| Formula | Symmetry | Case | Theory | Remark | Result |
|---|---|---|---|---|---|
| rhombohedral Ga2Sb2Te3Se2 | #160 | - | ML-r2SCAN | - | conduction-band effective mass 0.257 m₀ |
| monoclinic gallium(III) oxide(201) slab | #12 | from the bulk band edges | ML-r2SCAN | - | ionization energy 8.23 eV |
| triclinic Ge8Te7S | #2 | - | ML-r²SCAN+rVV10 | - | conduction-band effective mass 0.247 m₀ |
| tetragonal AgGa2PSe2 | #119 | - | ML-r²SCAN+rVV10 | - | E_f -0.48 eV per atom |
| Mn5Si3C2S2O23 | P21 | - | ML-r²SCAN+rVV10 | - | average lattice thermal conductivity κL at room temperature without isotope scattering (Boltzmann transport equation, r2SCAN) 2.13 W/m·K |
| CuSb2 | I4/mmm | - | ML-r²SCAN+rVV10 | - | B0 79 GPa |
| tetragonal Hf4SeGe | #121 | - | ML-r2SCAN | - | plasma frequency ωp 2.85 eV |
| trigonal MgI2(0001) covered by cubic NaF(100) | - | - | ML-r²SCAN+rVV10 with HSE06 band edges | - | valence band offset (NaF relative to MgI2) -1.82 eV |
| Sr12BeCd3O16 | C2/c | - | ML-r2SCAN | - | direction-averaged coefficient of linear thermal expansion (CLTE) at room temperature 12.8 ×10⁻⁶ K⁻¹ |
| amorphous Si25Sb8Te67 | - | - | ML-r²SCAN+D3 | a learned potential made the glass | ΔEf 0.02 eV per atom |
| amorphous Ba58Sn42 oxide | - | - | ML-r²SCAN+rVV10 | a learned potential made the glass | energy of formation -2.44 eV per atom |
| tetragonal Zr2RuPdBi2 | #122 | - | ML-r2SCAN | - | ion-clamped dielectric constant 19.6 |